A fitted model's guesses for known or invented materials (not calculations).

We ran ML-r²SCAN on a-SiO₂/a-HfO₂ (oxide layer: 50% P + 50% Fe) (remark: a learned potential made the glass; this method failed a lab check; the HfO2 is largely crystalline) and found that its Vth shift is -0.385 V.
We ran ML-r²SCAN on a-SiO₂/a-HfO₂ (oxide layer: 75% Ca + 25% Ba) (remark: a learned potential made the glass; this method failed a lab check; the HfO2 is largely crystalline) and found that its Vth shift is -1.045 V.
When a-SiO₂/a-HfO₂ (oxide layer: 75% Y + 25% Na) is calculated with ML-r²SCAN (remark: a learned potential made the glass; this method failed a lab check; the HfO2 is largely crystalline), the Vth shift is -0.820 V.
We ran ML-r²SCAN on amorphous SiO2/HfO2 with an oxide layer of 75% Cs and 25% Al (remark: a learned potential made the glass; this method failed a lab check; the HfO2 is largely crystalline) and found that its Vth shift is -1.750 V.
We ran ML-r²SCAN on a-SiO₂/a-HfO₂ (oxide layer: 75% Pm + 25% Hg) (remark: a learned potential made the glass; this method failed a lab check; the HfO2 is largely crystalline) and found that its Vth shift is -0.749 V.
We ran ML-r²SCAN on a-SiO₂/a-HfO₂ (oxide layer: 50% Mg + 50% Zr, 3.6×10¹⁴ cations/cm²) (remark: a learned potential made the glass; this method failed a lab check; the HfO2 is largely crystalline) and found that its Vth shift is -0.186 V.
We ran ML-r²SCAN on amorphous SiO2/HfO2 with an oxide layer of 75% Na and 25% Lu (remark: a learned potential made the glass; this method failed a lab check; the HfO2 is largely crystalline) and found that its Vth shift is -1.337 V.
We ran ML-r²SCAN on a-SiO₂/a-HfO₂ (oxide layer: 75% Ca + 25% Sc) (remark: a learned potential made the glass; this method failed a lab check; the HfO2 is largely crystalline) and found that its Vth shift is -0.694 V.